{"compound": "Mo3Cd in contact with ZrO2", "method": "ML-r2SCAN", "remark": "a learned potential made the glass", "unrelaxed W_sep [J/m²]": 1.32}
{"compound": "Co3W in contact with Al2O3", "method": "ML-r2SCAN", "remark": "a learned potential made the glass", "unrelaxed W_sep [J/m²]": 1.82}
{"compound": "AgAl in contact with ZrO2", "method": "ML-r2SCAN", "remark": "a learned potential made the glass", "unrelaxed W_sep [J/m²]": 1.73}
{"compound": "largely disordered Sr in contact with HfSiO4, with 2 interfacial O atoms per nm²", "method": "ML-r2SCAN", "remark": "a learned potential made the glass", "unrelaxed W_sep [J/m²]": 2.74}
{"compound": "crystalline Ir3Zn on amorphous HfO2", "method": "ML-r2SCAN", "remark": "a learned potential made the glass", "unrelaxed W_sep [J/m²]": 1.40}
{"compound": "Pb3Ti in contact with Al2O3", "method": "ML-r2SCAN", "remark": "a learned potential made the glass", "unrelaxed W_sep [J/m²]": 0.43}
{"compound": "crystalline Nb3TaC4 in contact with HfSiO4", "method": "ML-r2SCAN", "remark": "a learned potential made the glass", "unrelaxed W_sep [J/m²]": 1.09}
{"compound": "Mg3V on amorphous SiO2", "method": "ML-r2SCAN", "remark": "a learned potential made the glass", "unrelaxed W_sep [J/m²]": 1.11}
{"compound": "Rh3Zr in contact with HfO2", "method": "ML-r2SCAN", "remark": "a learned potential made the glass", "unrelaxed W_sep [J/m²]": 2.59}
{"compound": "GaSi3 on amorphous ZrO2 with 4.5 O/nm² between them", "method": "ML-r2SCAN", "remark": "a learned potential made the glass", "unrelaxed W_sep [J/m²]": 3.05}
{"compound": "HfTi in contact with ZrO2, with 4.5 interfacial O atoms per nm²", "method": "ML-r2SCAN", "remark": "a learned potential made the glass", "unrelaxed W_sep [J/m²]": 4.12}
{"compound": "Sc3Sn in contact with ZrO2", "method": "ML-r2SCAN", "remark": "a learned potential made the glass", "unrelaxed W_sep [J/m²]": 4.03}
{"compound": "crystalline Ir3Ni in contact with HfO2, with 4.5 interfacial O atoms per nm²", "method": "ML-r2SCAN", "remark": "a learned potential made the glass", "unrelaxed W_sep [J/m²]": 1.76}
{"compound": "Ta3Al on amorphous HfSiO4", "method": "ML-r2SCAN", "remark": "a learned potential made the glass", "unrelaxed W_sep [J/m²]": 1.65}
{"compound": "crystalline Nb3W in contact with Al2O3, with 7 interfacial O atoms per nm²", "method": "ML-r2SCAN", "remark": "a learned potential made the glass", "unrelaxed W_sep [J/m²]": 2.08}
{"compound": "AuRu in contact with HfSiO4", "method": "ML-r2SCAN", "remark": "a learned potential made the glass", "unrelaxed W_sep [J/m²]": 0.26}
{"compound": "Rh3Os in contact with SiO2", "method": "ML-r2SCAN", "remark": "a learned potential made the glass", "unrelaxed W_sep [J/m²]": 0.61}
{"compound": "Ti3Zr on amorphous Al2O3 with 7 O/nm² between them", "method": "ML-r2SCAN", "remark": "a learned potential made the glass", "unrelaxed W_sep [J/m²]": 2.47}
{"compound": "crystalline Nb3Cr on amorphous Al2O3 with 2 O/nm² between them", "method": "ML-r2SCAN", "remark": "a learned potential made the glass", "unrelaxed W_sep [J/m²]": 2.63}
{"compound": "Lu3Ga in contact with ZrO2", "method": "ML-r2SCAN", "remark": "a learned potential made the glass", "unrelaxed W_sep [J/m²]": 4.58}
{"compound": "crystalline TaZrN2 in contact with Al2O3, with 7 interfacial O atoms per nm²", "method": "ML-r2SCAN", "remark": "a learned potential made the glass", "unrelaxed W_sep [J/m²]": 4.07}
{"compound": "AuBi in contact with SiO2", "method": "ML-r2SCAN", "remark": "a learned potential made the glass", "unrelaxed W_sep [J/m²]": 0.04}
{"compound": "Ag3Hf in contact with SiO2", "method": "ML-r2SCAN", "remark": "a learned potential made the glass", "unrelaxed W_sep [J/m²]": 0.39}
{"compound": "Cu3Ga in contact with SiO2", "method": "ML-r2SCAN", "remark": "a learned potential made the glass", "unrelaxed W_sep [J/m²]": 0.21}